In place of calculations or measurements, all entries below give a machine-learned model's estimate of what the named method would yield. Some random noise has been added.

We consider interstitial Li trapped by a vacant site bordered by one Sn in substitutional positions in germanium (remark: all defects neutral), for which the ML-HSE06 stepwise interstitial binding energy is about 1.6 eV.
Modelling Ni occupying one Ge site directly beside Pt at an interstitial site in Ge (Fd-3m) with ML-HSE06, one finds that the pair binding energy (neutral charge states, negative if unbound) is 1.6 eV.
The ML-HSE06 result for the pair binding energy (energy of the isolated neutral defects minus that of the neutral pair) of a single N atom replacing Si paired with the Pt-on-Si substitution at nearest-neighbour distance in SiGe (F-43m) is about 1.0 eV.
Checked the ML-HSE06 vacancy-dopant cluster binding energy (amount by which the neutral cluster lies below all its isolated neutral parts) for the dopant-decorated vacancy BSbV in germanium and got 1.6 eV.
